Estimates for ideal, clean interfaces

Within ML-estimated r2SCAN+rVV10, Pd$_{3}$S(110) on an YbHg(100) substrate is found to have a work of separation of 3.42 J m-2.
Within ML-estimated r2SCAN+rVV10, Fm-3m Cu(111) on Fm-3m SrF2(111) (remark: this method failed a lab check: work of separation) is found to have a work of separation of 0.44 J m-2.
TiS$_{3}$(001) on a RbAlF$_{4}$(100) substrate was studied in ML-estimated r2SCAN+rVV10, where its work of separation equals 0.22 J m-2.
Within ML-estimated r2SCAN+rVV10, Ta(100) on an In(101) substrate is found to have a work of separation of 2.89 J m-2.
LiF(100) on a Sr$_{2}$ZnN$_{2}$(001) substrate was studied in ML-estimated r2SCAN+rVV10, where its work of separation equals 0.56 J m-2.
Re(10$\bar{1}$0) on a Ca$_{2}$Ge(100) substrate was studied in ML-estimated r2SCAN+rVV10 (remark: this method failed a lab check: work of separation), where its work of separation equals 1.86 J m-2.
Within ML-estimated r2SCAN+rVV10, LaCu$_{2}$(0001) on a LaPd$_{3}$(111) substrate is found to have a work of separation of 2.51 J m-2.
Within ML-estimated r2SCAN+rVV10, Os(0001) on ZnWO4(010) (wolframite structure) (remark: this method failed a lab check: a work of adhesion's change between two substrates) is found to have a work of separation of 1.25 J m-2.